Estimates from a network trained on simulations for real and hypothetical materials (not first-principles results)

Zr2ZnGa3 (0 1 0) surface (Cm, monoclinic)
functional: ML-DFT-r2SCAN
workfunction: 4.4 eV

Hf3Fe6H8 (2 1 1) surface (I41/a, tetragonal)
functional: ML-DFT-r2SCAN
workfunction: 4.1 eV